Approximate values from a learned model (not simulated directly)

| compound | functional | remark | formation energy [eV/atom] |
|---|---|---|---|
| a-Ge44Te37As19 | ML-r²SCAN+D3 | a learned potential made the glass | 0.08 |